Estimates, from a fitted model

Columns: ML-estimated band gap [eV]; ML-estimated bulk modulus K [gigapascals]; ML-estimated nanoindentation hardness [GPa]; ML-estimated highest zone-center phonon frequency [cm⁻¹]
Zn8B5O15H0.25F0.75, 3.34 101 6.6 1528
Gd2Se2O7, 5.09 93 3.90 806
Y2MoBa6O12, 2.89 96 5.6 718